{"formula": "YCuO2(10-10)/TlInTe2(100) interface", "xc": "ML-r2SCAN+rVV10", "remark": "this method failed a lab check", "ideal work of separation [J/m2]": 0.4}
{"formula": "SrMg(100)/BaI2(100) interface", "xc": "ML-r2SCAN+rVV10", "remark": "this method failed a lab check", "ideal work of separation [J/m2]": 0.5}